triclinic BrErO4W (001) surface (P-1) | ML-r²SCAN | r²SCAN adsorption energy of C: 4.80 eV